Surrogate-model predictions

{"formula": "wurtzite GaN", "case": "In in place of one Ga atom paired with a C_i interstitial", "xc": "ML-estimated HSE06", "remark": "shallow levels aren't counted", "+2/+1 level, VBM-referenced [eV]": 1.2}
{"formula": "monoclinic HfO2", "sg": "P21/c", "case": "Cd replacing a Hf atom beside Ba in place of one Hf atom", "xc": "ML-predicted HSE06", "remark": "shallow levels aren't counted", "(-3/-4) level measured from the valence band maximum [eV]": 2.49}
{"formula": "α-Al2O3", "sg": "R-3c", "case": "one P atom in place of a host O atom in the first coordination shell of Ni occupying one Al site", "xc": "estimated HSE06", "remark": "shallow levels aren't counted", "ε(+1/0) referenced to the valence band edge [eV]": 2.77}